Li2TiO3(13-3) [C2/c, monoclinic] (from the bulk band edges) was studied in ML-r²SCAN, where its ionisation energy equals 6.39 eV.